Estimates for ideal, clean interfaces

{"compound": "titanium diboride (10-12)/thulium oxyiodide (001) junction", "method": "ML-r2SCAN+rVV10", "remark": "this method failed a lab check: work of separation", "interfacial work of separation [J m⁻²]": 0.8}
{"compound": "hexagonal boron nitride (0001)/cesium hexachloroplatinate (111) junction", "method": "ML-r2SCAN+rVV10", "interfacial work of separation [J m⁻²]": 0.29}
{"compound": "Pm-3n Nb3Ge(100) on C2/m TaSb2(001)", "method": "ML-r2SCAN+rVV10", "interfacial work of separation [J m⁻²]": 3.61}
{"compound": "copper zinc germanium sulfide (103)/barium carbonate (001) junction", "method": "ML-r2SCAN+rVV10", "interfacial work of separation [J m⁻²]": 0.39}
{"compound": "silicon ditelluride (0001)/Hf3AlN(001) junction", "method": "ML-r2SCAN+rVV10", "interfacial work of separation [J m⁻²]": 2.3}
{"compound": "R-3m PtCoO2(0001) on Fm-3m Rh(111)", "method": "ML-r2SCAN+rVV10", "interfacial work of separation [J m⁻²]": 5.77}
{"compound": "AuSn4(001)/VTc(100) junction", "method": "ML-r2SCAN+rVV10", "interfacial work of separation [J m⁻²]": 3.3}
{"compound": "ytterbium(111)/potassium(111) junction", "method": "ML-r2SCAN+rVV10", "interfacial work of separation [J m⁻²]": 0.58}
{"compound": "I41md NbP(101) on Im-3m Mo(100)", "method": "ML-r2SCAN+rVV10", "interfacial work of separation [J m⁻²]": 4.73}
{"compound": "R-3m RbHoSe2(10-14) on F-43m InP(110)", "method": "ML-r2SCAN+rVV10", "interfacial work of separation [J m⁻²]": 0.57}
{"compound": "AgScSe2(10-14)/magnesium selenide (100) junction", "method": "ML-r2SCAN+rVV10", "interfacial work of separation [J m⁻²]": 0.67}
{"compound": "CaAgAs(0001)/hafnium disulfide (0001) junction", "method": "ML-r2SCAN+rVV10", "interfacial work of separation [J m⁻²]": 0.71}
{"compound": "scandium digermanide (001)/ScRh3(100) junction", "method": "ML-r2SCAN+rVV10", "interfacial work of separation [J m⁻²]": 4.6}
{"compound": "silver(100)/pentamolybdenum trisilicide (110) junction", "method": "ML-r2SCAN+rVV10", "interfacial work of separation [J m⁻²]": 2.55}
{"compound": "Ti6O(0001)/zirconium ditelluride (0001) junction", "method": "ML-r2SCAN+rVV10", "interfacial work of separation [J m⁻²]": 2.02}
{"compound": "I4/mcm Ta5Si3(101) on P21/c MoO2(10-1)", "method": "ML-r2SCAN+rVV10", "interfacial work of separation [J m⁻²]": 2.85}
{"compound": "interface between cerium(111) and Ta-terminated tantalum diboride (0001) (aluminium diboride type)", "method": "ML-r2SCAN+rVV10", "remark": "this method has passed no lab check, and failed one on pairs that react", "interfacial work of separation [J m⁻²]": 3.64}
{"compound": "Fd-3m HfW2(110) on P-3m1 Ag2F(01-11)", "method": "ML-r2SCAN+rVV10", "interfacial work of separation [J m⁻²]": 3}
{"compound": "LiTa3O8(110)/silica(110) (I-42d) junction", "method": "ML-r2SCAN+rVV10", "interfacial work of separation [J m⁻²]": 1.11}
{"compound": "Fm-3m Au(111) on Fddd TiGe2(010)", "method": "ML-r2SCAN+rVV10", "interfacial work of separation [J m⁻²]": 2.37}
{"compound": "YZn(111)/SrCuAs(0001) junction", "method": "ML-r2SCAN+rVV10", "remark": "this method failed a lab check: work of separation", "interfacial work of separation [J m⁻²]": 1.76}
{"compound": "SrAg5(0001)/antimony(0001) junction", "method": "ML-r2SCAN+rVV10", "interfacial work of separation [J m⁻²]": 1.01}
{"compound": "NaHoS2(10-14)/lithium hydride (100) junction", "method": "ML-r2SCAN+rVV10", "interfacial work of separation [J m⁻²]": 0.48}
{"compound": "titanium disilicide (111) (Fddd)/Hf2Te(001) junction", "method": "ML-r2SCAN+rVV10", "interfacial work of separation [J m⁻²]": 1.41}
{"compound": "R-3c NaNO3(10-14) on Pnma NdBO3(100)", "method": "ML-r2SCAN+rVV10", "interfacial work of separation [J m⁻²]": 0.94}
{"compound": "palladium monotelluride (10-10)/BaHfN2(001) junction", "method": "ML-r2SCAN+rVV10", "remark": "this method failed a lab check: work of separation", "interfacial work of separation [J m⁻²]": 0.88}
{"compound": "AlInP2(100) [zincblende (110)]/antimony selenide (100) junction", "method": "ML-r2SCAN+rVV10", "interfacial work of separation [J m⁻²]": 0.43}
{"compound": "tantalum carbide (100)/cobalt digermanide (110) junction", "method": "ML-r2SCAN+rVV10", "interfacial work of separation [J m⁻²]": 2.35}
{"compound": "rhenium(0001)/Bi4Se3(0001) junction", "method": "ML-r2SCAN+rVV10", "interfacial work of separation [J m⁻²]": 2.13}
{"compound": "VNi3(001)/actinium(100) junction", "method": "ML-r2SCAN+rVV10", "interfacial work of separation [J m⁻²]": 2.87}
{"compound": "niobium monoxide (110)/sodium(110) junction", "method": "ML-r2SCAN+rVV10", "interfacial work of separation [J m⁻²]": 0.81}
{"compound": "pentatitanium trisilicide (10-10)/lithium(100) junction", "method": "ML-r2SCAN+rVV10", "interfacial work of separation [J m⁻²]": 1.86}